| formula | space group | theory | first-order pressure coefficient of the electronic gap [meV/GPa] |
|---|---|---|---|
| cubic AgK2Sb | F-43m | ML-r²SCAN | 98 |
| triclinic C6H12N2O3 | P-1 | ML-r²SCAN | -39 |